compound  symmetry  case  theory  result
Sm4CrFe5Si6  I4/mcm  -  ML-r2SCAN  elastic modulus 154 GPa
NiAsS  Fmm2  -  ML-r2SCAN  Im ε$_{inter}$ at ħω = 3 eV 16
Na2CrS2  Ibam  -  ML-r2SCAN+rVV10  splitting between the lowest CB and the next like-spin CB 0.1 eV
Al$_2$VFe  P4/mmm  -  ML-r2SCAN  universal anisotropy factor A$_U$ 0.9
Al$_2$TaNb$_2$Te$_6$  Pm$\bar{3}$m  -  ML-r2SCAN+rVV10  bare intraband plasma frequency ħω_p 2.4 eV
CaRuCuGa2  P4/mmm  -  ML-r2SCAN  ε$_2$ at 633 nm 12
GaZn5  C2/m  -  ML-r2SCAN  stiffness matrix element C$_{11}$ 112 GPa
Ca$_2$ZrN$_2$  P$\bar{3}$m1  -  ML-r2SCAN+rVV10  universal anisotropy factor A$_U$ 9
Sr$_{10}$Cd$_9$Ga$_5$Hg$_6$  P$\bar{4}$m2  -  ML-r2SCAN  average speed of sound 1.9 km/s
K2HgGeS4  I-42m  at 300 K  ML-r2SCAN  lattice thermal conductivity 1.0 W m⁻¹ K⁻¹
Pr2Fe  I4/mmm  -  ML-r2SCAN+rVV10  Im ε$_{inter}$ at ħω = 1.5 eV 28
C$_4$Na$_{10}$Cl$_2$N$_2$NiO$_2$  P2$_1$/c  -  ML-r2SCAN+rVV10 shifted to the HSE06 gap  optical anisotropy Δn in the long-wavelength limit 0.19